Q: What does ML-r2SCAN+U+rVV10 shifted to the HSE06 gap give for Cs2HgVBr6 (#225)?
A: The n(0) is 2.03.

Task: estimate the ML-r2SCAN+rVV10 shifted to the HSE06 gap result for Cs3BeZr6Cl15 (#15).
Answer: n(0) 2.23

Task: estimate the ML-r2SCAN shifted to the HSE06 gap result for Cs2CdHg2O4 (C2/m).
Answer: n(0) 2.01

Q: What does ML-r2SCAN+U shifted to the HSE06 gap give for Sr3VSbO7 (#107)?
A: The n(0) is 2.03.